crystal	space group	method	Pugh's ratio B/G
AcS₃Sc	Cmcm	ML-DFT-r2SCAN	2.01
BaCu₆In₆Mg₃Sr₂	Cmcm	ML-DFT-r2SCAN	1.83
MgMnIn4	P1	ML-DFT-r2SCAN	2.56
C₂CaCoRh	Cccm	ML-DFT-r2SCAN	2.28
Ir₉NbZr₂	P4/mmm	ML-DFT-r2SCAN	1.67
ReRu₂Sn	Fm-3m	ML-DFT-r2SCAN	2.91
FNdTe	P4/nmm	ML-DFT-r2SCAN	1.95
Cd₂As₂O₇ (cadmium pyroarsenate)	C2/c	ML-DFT-r2SCAN	2.71